## BiScO3/Sr0.5Pb0.5TiO3 on Sr0.5Ca0.5ZrO3(001)
an ML model of a dielectric-dependent hybrid with spin–orbit coupling results
remark: this method failed a lab check
conduction band offset ΔEc (positive if lower in BiScO3): -0.69 eV

## β-Ga2O3/β-Al0.25Ga1.75O3 (substrate: β-In0.25Ga1.75O3(001))
an ML model of a dielectric-dependent hybrid with spin–orbit coupling results
remark: this method failed a lab check
conduction band offset ΔEc (positive if lower in β-Ga2O3): 0.17 eV

## PbGeO3/PbTiO3 (substrate: SrTiO3(001))
an ML model of a dielectric-dependent hybrid with spin–orbit coupling results
remark: this method failed a lab check
conduction band offset ΔEc (positive if lower in PbGeO3): 1.85 eV

## AgSbO3/Ca0.5Pb0.5SnO3 (substrate: SrHf0.25Ti0.75O3(001))
an ML model of a dielectric-dependent hybrid with spin–orbit coupling results
remark: this method failed a lab check
conduction band offset ΔEc (positive if lower in AgSbO3): 2.59 eV

## β-Al0.5Ga1.5O3/β-In0.5Ga1.5O3 (substrate: β-Ga2O3(010))
an ML model of a dielectric-dependent hybrid with spin–orbit coupling results
remark: this method failed a lab check
conduction band offset ΔEc (positive if lower in β-Al0.5Ga1.5O3): -0.97 eV

## Ba0.5Pb0.5HfO3/SrZrO3 (substrate: Sr0.5Pb0.5SnO3(001))
an ML model of a dielectric-dependent hybrid with spin–orbit coupling results
remark: this method failed a lab check
conduction band offset ΔEc (positive if lower in Ba0.5Pb0.5HfO3): 0.82 eV

## Na0.5Ag0.5NbO3/AgTa0.5Nb0.5O3 (substrate: LaAl0.75Sc0.25O3(001))
an ML model of a dielectric-dependent hybrid with spin–orbit coupling results
remark: this method failed a lab check
conduction band offset ΔEc (positive if lower in Na0.5Ag0.5NbO3): 0.18 eV

## Ba0.5Sr0.5TiO3/La0.5Bi0.5ScO3 (substrate: BaZrO3(001))
an ML model of a dielectric-dependent hybrid with spin–orbit coupling results
remark: this method failed a lab check
conduction band offset ΔEc (positive if lower in Ba0.5Sr0.5TiO3): 1.04 eV

## β-Al0.5Ga1.5O3/β-Al0.5In0.25Ga1.25O3 (substrate: β-Al1.5Ga0.5O3(−201))
an ML model of a dielectric-dependent hybrid with spin–orbit coupling results
remark: this method failed a lab check
conduction band offset ΔEc (positive if lower in β-Al0.5Ga1.5O3): -0.17 eV

## β-Al0.5In0.25Ga1.25O3/β-Al0.75In0.25GaO3 (substrate: β-AlIn0.25Ga0.75O3(001))
an ML model of a dielectric-dependent hybrid with spin–orbit coupling results
remark: this method failed a lab check
conduction band offset ΔEc (positive if lower in β-Al0.5In0.25Ga1.25O3): 0.25 eV

## LaAl0.75Y0.25O3/BaTiO3 on KTaO3(001)
an ML model of a dielectric-dependent hybrid with spin–orbit coupling results
remark: this method failed a lab check
conduction band offset ΔEc (positive if lower in LaAl0.75Y0.25O3): -2.81 eV

## LaAl0.75Sc0.25O3/YLuO3 (substrate: Ba0.5Pb0.5TiO3(001))
an ML model of a dielectric-dependent hybrid with spin–orbit coupling results
remark: this method failed a lab check
conduction band offset ΔEc (positive if lower in LaAl0.75Sc0.25O3): 0.69 eV

## LaScO3/SrHf0.5Sn0.5O3 (substrate: LaInO3(001))
an ML model of a dielectric-dependent hybrid with spin–orbit coupling results
remark: this method failed a lab check
conduction band offset ΔEc (positive if lower in LaScO3): -0.03 eV

## β-In0.25Ga1.75O3/β-LuIn0.5Y0.5O3 (substrate: β-Al1.5In0.25Ga0.25O3(−201))
an ML model of a dielectric-dependent hybrid with spin–orbit coupling results
remark: this method failed a lab check
conduction band offset ΔEc (positive if lower in β-In0.25Ga1.75O3): 1.37 eV

## YAl0.5In0.5O3/Ba0.5Sr0.5HfO3 (substrate: K0.5Ag0.5NbO3(001))
an ML model of a dielectric-dependent hybrid with spin–orbit coupling results
remark: this method failed a lab check
conduction band offset ΔEc (positive if lower in YAl0.5In0.5O3): -0.53 eV

## PbSnO3/KTa0.5Nb0.5O3 on Sr0.5Pb0.5HfO3(001)
an ML model of a dielectric-dependent hybrid with spin–orbit coupling results
remark: this method failed a lab check
conduction band offset ΔEc (positive if lower in PbSnO3): -0.28 eV

## BiAl0.75Sc0.25O3/KTa0.5Nb0.5O3 (substrate: KTaO3(001))
an ML model of a dielectric-dependent hybrid with spin–orbit coupling results
remark: this method failed a lab check
conduction band offset ΔEc (positive if lower in BiAl0.75Sc0.25O3): -0.24 eV

## KTa0.5Nb0.5O3/La0.5Bi0.5Al0.25In0.75O3 (substrate: SrTiO3(001))
an ML model of a dielectric-dependent hybrid with spin–orbit coupling results
remark: this method failed a lab check
conduction band offset ΔEc (positive if lower in KTa0.5Nb0.5O3): 1.48 eV

## β-Al1.5In0.5O3/β-In0.5Ga1.5O3 on β-AlIn0.25Ga0.75O3(−201)
an ML model of a dielectric-dependent hybrid with spin–orbit coupling results
remark: this method failed a lab check
conduction band offset ΔEc (positive if lower in β-Al1.5In0.5O3): -1.15 eV

## β-In0.25Ga1.75O3/β-Al0.25In0.25Ga1.5O3 (substrate: β-Al1.25Ga0.75O3(001))
an ML model of a dielectric-dependent hybrid with spin–orbit coupling results
remark: this method failed a lab check
conduction band offset ΔEc (positive if lower in β-In0.25Ga1.75O3): 0.20 eV

## β-Al0.25In0.25Ga1.5O3/β-In0.25Ga1.75O3 (substrate: β-AlIn0.25Ga0.75O3(001))
an ML model of a dielectric-dependent hybrid with spin–orbit coupling results
remark: this method failed a lab check
conduction band offset ΔEc (positive if lower in β-Al0.25In0.25Ga1.5O3): -0.18 eV

## NaTa0.25Sb0.75O3/NaSbO3 on Ba0.5Sr0.5TiO3(001)
an ML model of a dielectric-dependent hybrid with spin–orbit coupling results
remark: this method failed a lab check
conduction band offset ΔEc (positive if lower in NaTa0.25Sb0.75O3): -1.07 eV

## LaAl0.75Sc0.25O3/PbTiO3 (substrate: SrTiO3(001))
an ML model of a dielectric-dependent hybrid with spin–orbit coupling results
remark: this method failed a lab check
conduction band offset ΔEc (positive if lower in LaAl0.75Sc0.25O3): -2.56 eV

## PbHfO3/KTaO3 on LSAT(001)
an ML model of a dielectric-dependent hybrid with spin–orbit coupling results
remark: this method failed a lab check
conduction band offset ΔEc (positive if lower in PbHfO3): -0.30 eV

## NaTa0.25Sb0.75O3/AgSbO3 (substrate: BaTiO3(001))
an ML model of a dielectric-dependent hybrid with spin–orbit coupling results
remark: this method failed a lab check
conduction band offset ΔEc (positive if lower in NaTa0.25Sb0.75O3): -1.69 eV

## β-Al1.25In0.25Ga0.5O3/β-Al0.75Ga1.25O3 (substrate: β-AlIn0.5Ga0.5O3(−201))
an ML model of a dielectric-dependent hybrid with spin–orbit coupling results
remark: this method failed a lab check
conduction band offset ΔEc (positive if lower in β-Al1.25In0.25Ga0.5O3): -0.23 eV

## BaTiO3/K0.5Ag0.5Ta0.75Sb0.25O3 (substrate: PbSnO3(001))
an ML model of a dielectric-dependent hybrid with spin–orbit coupling results
remark: this method failed a lab check
conduction band offset ΔEc (positive if lower in BaTiO3): 0.39 eV

## BaSnO3/KNbO3 (substrate: KNbO3(001))
an ML model of a dielectric-dependent hybrid with spin–orbit coupling results
remark: this method failed a lab check
conduction band offset ΔEc (positive if lower in BaSnO3): -0.25 eV

## NaTaO3/LaAlO3 (substrate: NaSbO3(001))
an ML model of a dielectric-dependent hybrid with spin–orbit coupling results
remark: this method failed a lab check
conduction band offset ΔEc (positive if lower in NaTaO3): 1.34 eV

## β-Al1.5Ga0.5O3/β-Ga2O3 on β-InLuO3(010)
an ML model of a dielectric-dependent hybrid with spin–orbit coupling results
remark: this method failed a lab check
conduction band offset ΔEc (positive if lower in β-Al1.5Ga0.5O3): -1.35 eV

## β-Al1.5In0.25Ga0.25O3/β-AlIn0.25Ga0.75O3 (substrate: β-Al0.75Ga1.25O3(−201))
an ML model of a dielectric-dependent hybrid with spin–orbit coupling results
remark: this method failed a lab check
conduction band offset ΔEc (positive if lower in β-Al1.5In0.25Ga0.25O3): -0.38 eV

## Ba0.5Pb0.5ZrO3/BiLuO3 (substrate: SrTiO3(001))
an ML model of a dielectric-dependent hybrid with spin–orbit coupling results
remark: this method failed a lab check
conduction band offset ΔEc (positive if lower in Ba0.5Pb0.5ZrO3): 0.08 eV